# Machine-learning estimates (not calculations)

When LaCoZn2Ga intermetallic (No. 123) is calculated with ML-DFT-r2SCAN, the formation energy per atom is -0.3 eV per atom.

When a (211)-oriented surface of ScS (scandium monosulphide) (No. 225) is calculated with ML-r2SCAN+rVV10, the work function φ is 2.9 eV.

When a (11-21)-oriented surface of lithium tin oxide Li2SnO4 (No. 189) (from the bulk band edges) is calculated with ML-DFT-HSE06, the VBM depth below vacuum is 7.2 eV.

We ran ML-r2SCAN+rVV10, quasi-harmonic to first order on the praseodymium tungsten oxide Pr6WO12 (No. 148) and found that its average linear CTE at 300 K (r2SCAN) is 8 10⁻⁶/K.

When a (001)-oriented surface of YAuCu2 intermetallic (No. 139) is calculated with ML-DFT-r2SCAN, the surface energy per unit area is 1.2 J/m^2.

When Pt2Sr3 intermetallic (No. 194) is calculated with ML-DFT (LDA), the formation energy per atom is -0.7 eV per atom.

When a (010)-oriented surface of bismuth tin selenide Bi5SnSe4 (No. 71) is calculated with ML-DFT-r2SCAN, the work function φ is 4.1 eV.

We ran ML-r2SCAN+rVV10 on Li(100) grown on YbSi2(11-20), fit 3 (remark: this method failed a lab check) and found that its ideal work of separation is 1.5 J/m^2.